Predictions of a model fitted to DFT for real and hypothetical materials (not calculations).

amorphous Ge39Sb22Se23S16 by ML-r2SCAN+rVV10 (remark: a learned potential made the glass) => formation energy per atom -0.06 eV atom⁻¹
amorphous Al47Si42Cu11 oxynitride with 47% N by ML-r2SCAN+rVV10 (remark: a learned potential made the glass) => formation energy per atom -2.04 eV atom⁻¹
amorphous Si73Ir15Mg12 oxide by ML-r2SCAN+rVV10 (remark: a learned potential made the glass) => formation energy per atom -2.78 eV atom⁻¹
Co–Y–Si–B glass (31 at.% Co, 28 at.% Y, 7 at.% Si and 34 at.% B) by ML-r2SCAN (remark: a learned potential made the glass) => formation energy per atom -0.27 eV atom⁻¹
amorphous In45Zn32Ga23 oxide by ML-r2SCAN+rVV10 (remark: a learned potential made the glass) => formation energy per atom -1.77 eV atom⁻¹
amorphous Fe46Co23B31 by ML-r2SCAN (remark: a learned potential made the glass) => formation energy per atom -0.03 eV atom⁻¹
amorphous Ti42Cu34Mg17P7 by ML-r2SCAN (remark: a learned potential made the glass) => formation energy per atom -0.12 eV atom⁻¹
Si-P-Zr-O-N glass (cation ratio Si:P:Zr = 70:21:9, N/(N+O) = 0.59) by ML-r2SCAN+rVV10 (remark: a learned potential made the glass) => formation energy per atom -1.73 eV atom⁻¹
Al-Ba-B-O-N glass (cation ratio Al:Ba:B = 81:15:4, N/(N+O) = 0.47) by ML-r2SCAN+rVV10 (remark: a learned potential made the glass) => formation energy per atom -2.26 eV atom⁻¹
Sr-Zr-Al-La-O-N glass (cation ratio Sr:Zr:Al:La = 54:34:8:4, N/(N+O) = 0.38) by ML-r2SCAN+rVV10 (remark: a learned potential made the glass) => formation energy per atom -2.55 eV atom⁻¹
HfGaOx glass (Hf:Ga = 82:18) by ML-r2SCAN+rVV10 (remark: a learned potential made the glass) => formation energy per atom -3.46 eV atom⁻¹
Sb–Te–S glass (24 at.% Sb, 41 at.% Te and 35 at.% S) by ML-r2SCAN+rVV10 (remark: a learned potential made the glass) => formation energy per atom -0.04 eV atom⁻¹
Hf0.72Zn0.24La0.04Ox glass by ML-r2SCAN+rVV10 (remark: a learned potential made the glass) => formation energy per atom -3.36 eV atom⁻¹
Al0.54Si0.32Ti0.14Ox glass by ML-r2SCAN+rVV10 (remark: a learned potential made the glass) => formation energy per atom -3.12 eV atom⁻¹
Zn0.71Sn0.19Al0.1Ox glass by ML-r2SCAN+rVV10 (remark: a learned potential made the glass) => formation energy per atom -1.79 eV atom⁻¹
P0.58Sc0.28Te0.14Ox glass by ML-r2SCAN+rVV10 (remark: a learned potential made the glass) => formation energy per atom -2.58 eV atom⁻¹